Rough figures, taken from calculations and perturbed at random

approximate HSE06 run on 4H-SiC, Ge substituting for Si next to a V_Si vacancy (remark: Ge_Si–v_Si(0) can rearrange into a lower defect; Ge_Si–v_Si can rearrange into a lower defect; v_Si can rearrange into a lower defect) finished: binding energy with pair and constituents neutral = -0.25 eV
approximate HSE06 run on wurtzite AlN, interstitial N atom as a nearest neighbour of the H_i defect finished: Fermi-level-dependent binding energy at mid-gap = 2.35 eV